We used a machine-learned model to estimate what the named method would give for every value below; these are not calculations or measurements. Some random noise has been added.

For reference, the ML-predicted HSE06 neutral-state binding energy for a complex of B occupying one Ge site and an interstitial Mn atom at nearest-neighbour separation in germanium is 1.6 eV.
For a system consisting of a single Ti interstitial at the interface that Si(001) forms with Ir (fcc) (remark: an idealized interface), the ML-predicted r2SCAN segregation energy (best interface site versus semiconductor bulk, negative values favour pile-up) is -2.38 eV.
Estimated pairing energy (isolated neutral defects minus neutral pair, positive if bound) for the Te-on-Ge substitution adjacent to Ba at a site normally held by Ge in Ge (Fd-3m) (ML-predicted HSE06): 2.8 eV.
In the case of one Ta atom in an interstitial position at the Hf5Ge3/SiGe(001) interface (remark: an idealized interface), the dopant segregation energy (positive if the dopant prefers the semiconductor interior to every interface site) from ML-predicted r2SCAN is -2.32 eV.
Turning to fluorite CaF2 containing La at a site normally held by Ca and P on the F sublattice as nearest neighbours (remark: all defects neutral), the ML-predicted HSE06 binding energy amounts to 4.25 eV.
Entry for one Fe atom in place of a host Si atom with B occupying one Si site as its nearest neighbour in ZrSiO4: ML-predicted HSE06 defect binding energy (pair and separate parts all uncharged, positive means bound) = 1.5 eV.
Evaluating the relaxed adhesion energy (work per area to split the interface, minimized over which surface keeps the impurity) for TiN(001) bonded to zinc blende-type SiC(110) with 0.21 ML of F in between (remark: this method failed its lab check) with ML-predicted r2SCAN+rVV10 gives about 1.7 J/m2.
For a system consisting of Cl at a site normally held by O in the first coordination shell of the W interstitial in fluorite CeO2 (remark: all defects neutral), the ML-predicted HSE06 pair binding energy is -0.4 eV.
The short answer is that the ML-predicted r2SCAN best-site segregation energy (interface minus semiconductor interior) for B at a site normally held by Si located at the Si(001)/Ta2Ni boundary (remark: an idealized interface) is -1.0 eV.
